Output of a DFT surrogate for known or invented materials (not first-principles results).

ML-HSE06 gives a silicon interstitial (Si_i) in hexagonal NaGaSiO4 (space group No. 173) (remark: further charges may be stable) a transition level ε(+/0) measured from the VBM of 4.52 eV.

ML-HSE06 predicts that V on Cu's site in Cu3PSe4 (space group I-42m) (remark: further charges may be stable) has a transition level ε(+/0) measured from the VBM of 0.80 eV.

ML-r²SCAN with HSE06 band edges gives In on Si's site in SrLaAlSi2O8 (space group P-1) (remark: further charges may be stable) a transition level ε(+/0) measured from the VBM of 0.98 eV.

ML-HSE06 gives a tellurium antisite on the zinc site (TeZn) in tetragonal MgZnTe2 (space group No. 115) (remark: further charges may be stable) a transition level ε(+/0) measured from the VBM of 0.61 eV.

ML-HSE06 gives a phosphorus interstitial (P_i) in tetragonal AgGaSi2P4 (space group No. 82) (remark: further charges may be stable) a transition level ε(+/0) measured from the VBM of 0.87 eV.

ML-r²SCAN+rVV10 with HSE06 band edges gives a Tb atom occupying an Ag lattice site in Al3AgAs2Te2 (space group P-4m2) (remark: further charges may be stable; 4f levels left out) a transition level ε(+/0) measured from the VBM of 1.21 eV.

ML-HSE06 predicts that an oxygen interstitial (O_i) in cubic CaCd3O4 (space group No. 215) (remark: further charges may be stable) has a transition level ε(+/0) measured from the VBM of 0.76 eV.

ML-r²SCAN with HSE06 band edges gives Cl on O's site in KSeO3F (space group P21) (remark: further charges may be stable) a transition level ε(+/0) measured from the VBM of 2.70 eV.